ML estimates for known or invented materials:

La2BiS (P4/mmm) by ML-r2SCAN+rVV10 => CIE L* 63
AuIn2Zn15Y4Sr2 (Cmcm) by ML-DFT-r2SCAN => CIE L* 81
Ga4Sc3Y (Fm-3m) by ML-DFT-r2SCAN => CIE L* 81
Au3RuBa4 (P4/mmm) by ML-DFT-r2SCAN => CIE L* 74